# ML estimates for known or invented materials

We ran ML-r2SCAN on Ag$_5$Ga$_2$Al$_4$ [C2/m] and found that its plasma frequency is 5.72 eV.
We ran ML-r2SCAN on Au$_2$GaTe$_3$ [Cc] and found that its plasma frequency is 2.66 eV.
We ran ML-r2SCAN on TbPt4Au [F-43m] and found that its plasma frequency is 4.62 eV.
When Ta$_4$Mo$_3$Pt [Pmmm] is calculated with ML-r2SCAN, the plasma frequency is 4.50 eV.